{"formula": "WBaO3", "sg": "C222_1, orthorhombic", "xc": "ML-HSE06", "predicted band gap [eV]": 1.06}
{"formula": "CdLiPS4", "sg": "I-4, tetragonal", "xc": "ML-HSE06", "predicted band gap [eV]": 3.84}
{"formula": "crystalline W3TiN4 on amorphous HfO2", "xc": "ML-r2SCAN", "remark": "a learned potential made the glass", "unrelaxed work of separation [J/m²]": 2.39}
{"formula": "RbKPdTeO5", "sg": "P-1", "xc": "ML-r2SCAN", "G [GPa]": 18.8}
{"formula": "Ca5AsN5", "sg": "Pbcm", "case": "interstitial N", "xc": "ML-DD-RSH-CAM", "remark": "further charges may be stable", "(+1/0) level relative to the valence band maximum [eV]": 1.54}
{"formula": "Si/a-Tm0.9Hf0.1S1.13N0.28 interface", "xc": "ML-r2SCAN with hybrid band edges", "remark": "a learned potential made the glass; this method failed a lab check; 4f levels left out", "conduction band offset (CBO, barrier for electrons) [eV]": 1.12}
{"formula": "Ca6YNaS8", "sg": "R-3m, rhombohedral", "case": "temperature: 300", "xc": "ML-r2SCAN", "mean κ_lat at room temperature with no phonon–isotope scattering (r2SCAN phonon BTE) [W/mK]": 7.6}
{"formula": "Ni2CuSbO6", "sg": "P1, triclinic", "case": "at 300 K", "xc": "ML-r2SCAN+U", "lattice thermal conductivity without isotope scattering [W/mK]": 10.1}
{"formula": "Mn3Na2O7", "sg": "P-1, triclinic", "xc": "ML-HSE06", "predicted band gap [eV]": 3.31}
{"formula": "Pd2Pt3", "sg": "P-1", "case": "(100) surface", "xc": "an ML model of the study of adsorption in HSE06+D4 (starting from r2SCAN's structures)", "adsorption energy E_ads of OH calculated using HSE06 with the D4 dispersion correction [eV]": 0.50}
{"formula": "CaNi3(ZrO3)4", "sg": "P2", "xc": "ML-r2SCAN+U", "remark": "without LO-TO splitting", "highest-frequency Γ mode without LO–TO splitting [1/cm]": 715}
{"formula": "cubic ZrN(100) on a tetragonal ZnF2(100) substrate", "xc": "ML-r2SCAN+rVV10 with HSE06 band edges", "remark": "this method failed a lab check", "electron barrier height [eV]": 0.51}